# Estimates from a network trained on simulations for known or invented materials (not calculations)

Q: What does ML-r2SCAN meta-GGA give for a NbAl3 contact to diamond (110)?
A: The interfacial energy is 3.87 J m-2.

Task: estimate the ML-r2SCAN meta-GGA result for TiCrV2 (Fm-3m, #225).
Answer: bulk modulus B0 113 GPa

Task: estimate the ML-r2SCAN+D3 result for non-crystalline S26Se74 (remark: a learned potential made the glass).
Answer: formation energy E_f 0.08 eV/atom

Task: estimate the ML-r2SCAN+rVV10 result for C (001) (diamond type) covered by CuPd (110) (remark: this method failed a lab check).
Answer: ideal work of separation (W_sep) 3.21 J m-2